Machine-learning estimates, not calculations

Calculations on cubic Cs(110)/hexagonal YB₂(10-11) with ML-predicted r2SCAN+rVV10 yield a work of interfacial separation of 0.68 J m-2.
With ML-predicted r2SCAN+rVV10, we obtain for cubic KCl(100)/orthorhombic YCuS₂(100) a work of interfacial separation of 0.3 J m-2.